Estimates, from a fitted model

# ML-estimated compression modulus [GPa]; ML-estimated θ_D [kelvin]
Ca4Ti2PtO10: 136 490
YAs12Ru4: 133 360
Al3In4P7: 78 370
Ca3Fe2WO9: 165 500
O14Cl10: 11.1 190
KPrV4O12: 60 340
Ba2P: 26.8 160
I2O7 [#15]: 28.5 270
Na(CrC3)4: 110 570
O0.96S0.04: 7.5 200
AlRu2As2: 144 330
Mg2ScVO6: 130 610
Mn1.4625V1.4625Sr0.081Zn0.069Al1.9Si3O12: 166 680
Ce5Si3.85Sn0.15: 61 240
Sr(GaSi)2: 64 360
Ba1.6Cu3O6.85Sr0.4Y [Pmmm]: 112 410
CoAgS2: 86 270
Nb6Si5: 198 540
Mn2.43Fe0.47Ca0.108Sr0.012Al1.98Si3O12: 178 730
SeBr2O6 [#15]: 17.5 200
SrSiSb2: 41.4 200
BaK: 5.4 94
Mo3Os0.59Ru0.41: 295 400
Fe(OCs)2: 30.2 180